Predictions of a model fitted to DFT for known or invented materials (not simulated directly).

When the (11-20) surface of MnCd3SeO8 in P3m1 is calculated with ML-r2SCAN meta-GGA, the ionisation energy is 5.62 eV.

When Cr and Pd on each other's sites in PdCr2Se4 in Fd-3m (charge: 0) is calculated with ML-r2SCAN meta-GGA, the formation energy of a pair of neighbouring anti-site defects is 0.46 eV.

We ran ML-DFT (PBEsol) on Hf3Si3Ir6O22 in Pmma and found that its bulk resistivity at room temperature is 42.0 μΩ·cm.

We ran ML-r2SCAN+rVV10 on Ag (001)/YAlO3 (010) (orthorhombic perovskite type) (remark: this method failed a lab check) and found that its work of separation (WoS) is 1.43 J/m2.

We ran ML-r2SCAN meta-GGA on amorphous Sn84S16 oxide (remark: a learned potential made the glass) and found that its εs is 13.0.

We ran ML-r2SCAN meta-GGA on a single As ↔ Ca site swap in CaAs in Pbca (charge: 0) and found that its formation energy of a pair of neighbouring anti-site defects is 4.75 eV.

We ran ML-r2SCAN meta-GGA on melt-quenched amorphous Ge–Zr–Hf–O (15.3 at.% Ge, 12.7 at.% Zr, 5.3 at.% Hf and 66.7 at.% O) (remark: a learned potential made the glass) and found that its εs is 13.9.

We ran ML-r2SCAN+rVV10 with HSE06 band edges on Al on Zn's site in MgZnSn2As4 in I-4 (remark: further charges may be stable) and found that its (0/+) CTL above the VBM is 0.98 eV.

We ran ML-HSE06 hybrid DFT on Rb2Mg2Tl4HgTe8S4 in P4/mmm and found that its estimated electronic band gap is 0.69 eV.

When C13H3BBr6F2N2S in P-1 is calculated with ML-r2SCAN+rVV10, the electron effective mass is 4.8 m_e.

We ran ML-r2SCAN meta-GGA on K8Hf3TiP8 in P1 and found that its ε∞ is 6.05.

When melt-quenched amorphous Zr–Hf–Al–Si–O (12.3 at.% Zr, 11.6 at.% Hf, 5.5 at.% Al, 4.8 at.% Si and 65.8 at.% O) is calculated with ML-r2SCAN with HSE06's shift (remark: a learned potential made the glass; this method failed a lab check), the estimated Tauc gap is 5.40 eV.

When amorphous Si65Co35 oxide is calculated with ML-r2SCAN+rVV10 (remark: a learned potential made the glass), the formation energy is -2.64 eV per atom.

We ran ML-DFT (PBEsol) on the (010) facet of La8Y2Cu5Si in I2_12_12_1 and found that its workfunction is 2.86 eV.

We ran ML-HSE06 + spin-orbit coupling on ZnCdTe (Zn content 6.25%)/HgCdTe (Hg content 68.75%) (substrate: CdTe(001)) (remark: this method failed a lab check) and found that its conduction band step from Zn0.0625Cd0.9375Te to Hg0.6875Cd0.3125Te is -0.84 eV.

When the (021) surface of Ba3Ta2Se8 in P2 is calculated with ML-r2SCAN meta-GGA, the surface energy γ is 0.30 J/m2.